Machine-learned estimates follow: all values approximate what the named method would give, and none is a calculation or measurement. Some random noise has been added.

We consider the Pb(001)/NiSi(011) boundary decorated with carbon at a dose of 4.5e14 cm^-2 (remark: this method has passed no lab check, and failed one on pairs that react), for which the estimated r2SCAN+rVV10 relaxed work of separation is about 1.1 J m⁻².
The estimated HSE binding energy (positive if they attract) (between neutral defects) for V_{Ge}–Cu_{Ge} in zinc blende Si0.5Ge0.5 (an ordered alloy) is about 0.9 eV.
What does estimated r²SCAN give for the segregation energy per atom (most stable interface position minus a position inside the semiconductor) of substitutional germanium on the Si site at the interface between Sn and Si(001) (remark: an idealized interface)? about 0.2 eV.
What does estimated HSE give for the total cluster binding energy of the Se2Ge2V cluster in elemental silicon-I (remark: all defects neutral)? about 6.0 eV.
For the C_O–Na_i complex in B4 ZnO, the estimated HSE association energy for neutral defects (isolated defects minus complex) is about 1.8 eV.
